{"formula": "TaI3 homobilayer", "xc": "ML-r2SCAN+rVV10", "remark": "this method failed a lab check", "work of adhesion (Wad) [J/m²]": 0.23}
{"formula": "TiNbTe4 homobilayer", "xc": "ML-r2SCAN+rVV10", "remark": "this method failed a lab check", "work of adhesion (Wad) [J/m²]": 0.37}
{"formula": "bilayer YAgP2Se6", "xc": "ML-r2SCAN+rVV10", "remark": "this method failed a lab check", "work of adhesion (Wad) [J/m²]": 0.25}
{"formula": "BiSe2 homobilayer", "xc": "ML-r2SCAN+rVV10", "remark": "this method failed a lab check", "work of adhesion (Wad) [J/m²]": 0.34}
{"formula": "bilayer MnAs2Te4", "xc": "ML-r2SCAN+rVV10", "remark": "this method failed a lab check", "work of adhesion (Wad) [J/m²]": 0.33}
{"formula": "CoSb2O3Cl2 homobilayer", "xc": "ML-r2SCAN+rVV10", "remark": "this method failed a lab check", "work of adhesion (Wad) [J/m²]": 0.30}
{"formula": "bilayer NbOsGe4", "xc": "ML-r2SCAN+rVV10", "remark": "this method failed a lab check", "work of adhesion (Wad) [J/m²]": 0.42}
{"formula": "NbOBr2 homobilayer", "xc": "ML-r2SCAN+rVV10", "remark": "this method failed a lab check", "work of adhesion (Wad) [J/m²]": 0.23}
{"formula": "bilayer Mo6PtTe6", "xc": "ML-r2SCAN+rVV10", "remark": "this method failed a lab check", "work of adhesion (Wad) [J/m²]": 0.35}
{"formula": "bilayer ZrTe3", "xc": "ML-r2SCAN+rVV10", "remark": "this method failed a lab check", "work of adhesion (Wad) [J/m²]": 0.38}
{"formula": "bilayer TaSe3", "xc": "ML-r2SCAN+rVV10", "remark": "this method failed a lab check", "work of adhesion (Wad) [J/m²]": 0.38}
{"formula": "RuOCl2 homobilayer", "xc": "ML-r2SCAN+rVV10", "remark": "this method failed a lab check", "work of adhesion (Wad) [J/m²]": 0.27}